Estimated by a model fitted to DFT

## HfZrO4 (Pc), complex of an In_Hf substitution and an O_i interstitial, an ordered alloy
ML-estimated HSE06 results
binding energy for all-neutral constituents: 0.66 eV

## tetragonal SrTiO3, Mg on the Ti sublattice next to interstitial C
ML-predicted HSE06 results
binding energy (positive if they attract) (Fermi level at mid-gap): 0.88 eV

## beta-Ga2O3 (C2/m), Sb on Ga's site next to Sn on Ga's site
ML-estimated HSE06 results
remark: shallow levels aren't counted
position of the +3/+1 level above the VBM: 3.02 eV

## polar orthorhombic HfO2, indium substituting for hafnium beside substitutional carbon on the oxygen sublattice
surrogate HSE06 results
charge-conserving binding energy for C_O(0) + In_Hf(-1) → C_O–In_Hf(-1): 0.42 eV

## bixbyite Y2O3, Te_O substitution beside F at an O site
ML-HSE06 results
energy lowering upon pairing, F_O(+1) + Te_O(+2) → F_O–Te_O(+3): -0.08 eV

## cubic BN, C on B's site next to Lu on B's site
estimated HSE06 results
remark: shallow levels aren't counted
position of the +1/-1 level above the VBM: 4.78 eV

## ZrSiO4 (I41/amd), C migration by the interstitial mechanism, zircon-type, charge +4
ML-r2SCAN results
activation energy for migration: 1.87 eV

## low quartz (SiO2), Al on Si's site next to interstitial H
ML-predicted HSE06 results
binding energy (positive if they attract) (Al_Si(-1) + H_i(+1) → Al_Si–H_i(0)): 1.68 eV